Formula  Symmetry  System  Functional  Work function [eV]
(310)-oriented L12 TiRh₃ surface  -  -  ML-r2SCAN  4.4
V6Ru5Pt  Immm  (103) surface  ML-r2SCAN  4.2
(023)-oriented Au₂In₃ surface  Cmcm  -  ML-r2SCAN  4.2
(20-25)-oriented VRh₄Zn₃ surface  R-3m  -  ML-r2SCAN  4.5
(21-30)-oriented Mn₂Sn surface  P6₃/mmc  -  ML-r2SCAN  4.2
(0001)-oriented VWIr₆ surface  P-6m2  -  ML-r2SCAN  5.3
(1-10)-oriented La₃ScMn₃CrAs₈ surface  P1  -  ML-r2SCAN  4.0
(103)-oriented Ra₂LiO₃ surface  Immm  -  ML-r2SCAN  3.3